# Neural-network predictions for real and hypothetical materials

EuAuSi4 (Cmcm, No. 63) by ML-DFT-r2SCAN -> K_0 90 GPa
YGaS3 (Ama2, No. 40) by ML-r2SCAN+rVV10 -> K_0 32.5 GPa
N5ZnAl6 (C2/m) by ML-DFT-r2SCAN -> K_0 167 GPa
Y4GaS2 (Cmcm, No. 63) by ML-DFT-r2SCAN -> K_0 78 GPa
V4Ge2Sn4SbTe (P1, No. 1) by ML-r2SCAN+rVV10 -> K_0 93 GPa
Y5NbS5 (C2/m, No. 12) by ML-r2SCAN+rVV10 -> K_0 87 GPa
Mg3RhSn3 (P63/mmc) by ML-DFT-r2SCAN -> K_0 66 GPa
Sc2Al5GaIrCl3 (P-42_1m, No. 113) by ML-DFT-r2SCAN -> K_0 48.5 GPa
Zr2InAg2Bi3Se10 (P-1, No. 2) by ML-DFT-r2SCAN -> K_0 31.3 GPa
Zn3(BO3)2 (Pnnm, No. 58) by ML-r2SCAN+rVV10 -> K_0 157 GPa
Al2Ga2Cu2Ni7Pt2 (P-1, No. 2) by ML-DFT-r2SCAN -> K_0 196 GPa
Fe12Si7SnP4 (I-4m2, No. 119) by ML-DFT-r2SCAN -> K_0 197 GPa
Sc3Au2In2 (Cmmm, No. 65) by ML-DFT-r2SCAN -> K_0 88 GPa
CsAsSe3 (P2_1, No. 4) by ML-DFT-r2SCAN -> K_0 11.8 GPa
Ta4RhP (I422, No. 97) by ML-DFT-r2SCAN -> K_0 247 GPa
CaAu7 (Fm-3m, No. 225) by ML-DFT-r2SCAN -> K_0 120 GPa